Surrogate-model predictions

{"formula": "hexagonal Mg(0001) deposited on rhombohedral HgIn(01-12)", "xc": "estimated r2SCAN+rVV10", "work of separation [J/m²]": 1.3}
{"formula": "pyrochlore Bi2Ru2O7(111) deposited on orthorhombic Pd2B(110)", "xc": "estimated r2SCAN+rVV10", "work of separation [J/m²]": 1.3}
{"formula": "hexagonal Zr5Si3(0001) deposited on hexagonal Cd(0001)", "xc": "estimated r2SCAN+rVV10", "work of separation [J/m²]": 2.3}
{"formula": "P63/mmc Be(0001) on I-42d AgInTe2(110)", "xc": "estimated r2SCAN+rVV10", "remark": "this method failed a lab check: work of separation", "work of separation [J/m²]": 0.8}
{"formula": "Pnma Sr2Ge(001) on I-42d AgAlS2(110)", "xc": "estimated r2SCAN+rVV10", "work of separation [J/m²]": 1.2}
{"formula": "α-Ti3AlC2(0001) deposited on zircon-type NbBO4(100)", "xc": "estimated r2SCAN+rVV10", "remark": "this method failed a lab check: work of separation", "work of separation [J/m²]": 3.6}
{"formula": "tetragonal Sr2Nb5O9(001) deposited on tetragonal CdSnAs2(100)", "xc": "estimated r2SCAN+rVV10", "remark": "this method failed a lab check: work of separation", "work of separation [J/m²]": 1}
{"formula": "tetragonal CoPt(001) deposited on cubic LaMg(110)", "xc": "estimated r2SCAN+rVV10", "work of separation [J/m²]": 3.8}
{"formula": "orthorhombic Rb2Se3(110) deposited on α-CaF2(111)", "xc": "estimated r2SCAN+rVV10", "work of separation [J/m²]": 0.3}
{"formula": "P-3m1 PtTe2(0001) on R-3c Al2O3(0001)", "xc": "estimated r2SCAN+rVV10", "remark": "this method failed a lab check: work of separation", "work of separation [J/m²]": 0.5}
{"formula": "Fdd2 Y3Ge5(011) on P21/m HfSe3(101)", "xc": "estimated r2SCAN+rVV10", "remark": "this method failed a lab check: work of separation", "work of separation [J/m²]": 1}
{"formula": "cubic ZrIr3(110) deposited on hexagonal BeO(10-10)", "xc": "estimated r2SCAN+rVV10", "remark": "this method failed a lab check: work of separation", "work of separation [J/m²]": 1.2}
{"formula": "I-43d Y2C3(100) on P-4m2 AlInAs2(001) [zincblende (100)]", "xc": "estimated r2SCAN+rVV10", "remark": "this method failed a lab check: work of separation", "work of separation [J/m²]": 2}
{"formula": "Y(0001)/Ta-terminated Ta2N(10−11) interface", "xc": "estimated r2SCAN+rVV10", "remark": "this method has passed no lab check, and failed one on pairs that react", "work of separation [J/m²]": 3.5}
{"formula": "Fm-3m Au(100) on Cmc21 Ge2ON2(100)", "xc": "estimated r2SCAN+rVV10", "remark": "this method failed a lab check: work of separation", "work of separation [J/m²]": 1.9}
{"formula": "t-ZrO2(101) deposited on orthorhombic InOF(011)", "xc": "estimated r2SCAN+rVV10", "work of separation [J/m²]": 2.1}
{"formula": "tetragonal NbAs(001) deposited on K2NiF4-type Ba2ZrS4(001)", "xc": "estimated r2SCAN+rVV10", "remark": "this method failed a lab check: work of separation", "work of separation [J/m²]": 1.6}
{"formula": "I4/mmm ZrH2(101) on Fm-3m Au(111)", "xc": "estimated r2SCAN+rVV10", "work of separation [J/m²]": 2.3}
{"formula": "D019 Ti3Al(20-21) deposited on face-centered cubic Au(100)", "xc": "estimated r2SCAN+rVV10", "work of separation [J/m²]": 3.9}
{"formula": "Pm-3m BaNbO3(111) on Pm-3m LaB6(111)", "xc": "estimated r2SCAN+rVV10", "work of separation [J/m²]": 2.7}
{"formula": "cubic HoTl(110) deposited on cubic Si(110)", "xc": "estimated r2SCAN+rVV10", "remark": "this method failed a lab check: work of separation", "work of separation [J/m²]": 2.6}
{"formula": "CdI2-type PdTe2(0001) deposited on SiO2(001) [I-42d]", "xc": "estimated r2SCAN+rVV10", "remark": "this method failed a lab check: work of separation", "work of separation [J/m²]": 0.6}
{"formula": "cubic LuRh2(111) deposited on face-centered cubic Pt(111)", "xc": "estimated r2SCAN+rVV10", "work of separation [J/m²]": 4.6}
{"formula": "full-Heusler Co2MnAl(111) deposited on monoclinic Ni3Sn4(20-1)", "xc": "estimated r2SCAN+rVV10", "work of separation [J/m²]": 3.5}
{"formula": "P63/mmc Ru(0001) on Ia-3 AgSbF6(100)", "xc": "estimated r2SCAN+rVV10", "remark": "this method failed a lab check: work of separation", "work of separation [J/m²]": 1.2}
{"formula": "MgCu2-type YNi2(100) deposited on cubic VN(100)", "xc": "estimated r2SCAN+rVV10", "work of separation [J/m²]": 2.5}
{"formula": "trigonal Ge2Sb2Te5(0001) deposited on orthorhombic Ag2BaSnS4(100)", "xc": "estimated r2SCAN+rVV10", "work of separation [J/m²]": 0.3}
{"formula": "rhombohedral CuInO2(01-12) deposited on tetragonal InGaAs2(100) [zincblende (110)]", "xc": "estimated r2SCAN+rVV10", "work of separation [J/m²]": 1.2}
{"formula": "P63/mmc Mg(0001) on P-3m1 BaMg2Sb2(0001)", "xc": "estimated r2SCAN+rVV10", "remark": "this method failed a lab check: work of separation", "work of separation [J/m²]": 0.7}
{"formula": "cubic YMg(100) deposited on orthorhombic CaAg(001)", "xc": "estimated r2SCAN+rVV10", "work of separation [J/m²]": 1.7}
{"formula": "P6/mmm SrPd5(0001) on P63/mmc Ti2GaN(0001)", "xc": "estimated r2SCAN+rVV10", "work of separation [J/m²]": 5.8}
{"formula": "P-6m2 WN(0001) on Pnma Co2Si(001)", "xc": "estimated r2SCAN+rVV10", "work of separation [J/m²]": 6.4}